Estimates from a network trained on simulations for real and hypothetical materials (not calculations).

| formula | symmetry | theory | hole mass [m_e] |
|---|---|---|---|
| MnCs₂SiO₄ | Cmc2₁, orthorhombic | ML-r2SCAN+U | 16.8 |